ML-r²SCAN predicts that SnScLi in No. 129 has a bulk modulus of 50.6 GPa.
ML-r2SCAN, quasi-harmonic to first order gives AlScB3 in No. 166 a mean linear thermal expansion at 300 K by r2SCAN of 7.5 10⁻⁶/K.
ML-r2SCAN+rVV10 with HSE06 band edges predicts that an orthorhombic Sr3Sn2O7 (100)/rhombohedral AgInO2 (01-12) heterostructure has a valence offset (film less substrate) of -0.98 eV.
ML-r2SCAN+rVV10 predicts that cubic Pd13Te3 (110) grown on cubic InP (110) (remark: this method failed a lab check) has a work of separation of 2.14 J/m².
ML-r2SCAN+rVV10 gives cubic LaPd3 (100) grown on tetragonal CrO2 (100) (remark: this method failed a lab check) a work of separation of 2.87 J/m².
ML-r2SCAN+U gives NaV(SO4)F2 in P21/c (remark: without LO-TO splitting) a highest zone-center phonon frequency of 1195 cm⁻¹.
ML-r²SCAN predicts that Ag4Nb14ZrHfCs7 in No. 65 has a predicted band gap of 0.00 eV.
ML-r²SCAN gives HfN on top of O-terminated diamond (111) an interface energy of -6.11 J/m².
ML-HSE predicts that HfMg7Li6P8 in No. 26 has a predicted band gap of 1.85 eV.
ML-r2SCAN with HSE06 band edges predicts that V5Si3 on GaN(000-1) (remark: this method failed a lab check) has an electron barrier of 0.61 eV.
ML-r²SCAN gives the (13-1) surface of Li2CaHgTe3 in C2/m an ionization potential of 5.18 eV.
ML-GGA-PBEsol predicts that the (100) face of InBa5Se4 in No. 87 has a surface energy of 0.37 J/m².